Surrogate-model predictions

Compound & Space group & Case & Functional & Migration barrier [eV] \\
\hline
polar orthorhombic hafnium oxide & Pca2_1 & oxygen-vacancy-assisted migration of oxygen-site selenium, q=0 & estimated DFT (r2SCAN) & 2.96 \\
Al2O3 & C2/m & Ta migration by the interstitial mechanism, θ-phase, charge +2 & surrogate hybrid DFT (HSE06) & 1.47 \\
α-quartz silica & P3_221 & interstitial aluminum diffusion, q=-1 & surrogate DFT (r2SCAN) & 1.39 \\
SnO2 & P42/mnm & C migration by the interstitial mechanism, rutile, charge +2 & ML-DFT (r2SCAN) & 1.25 \\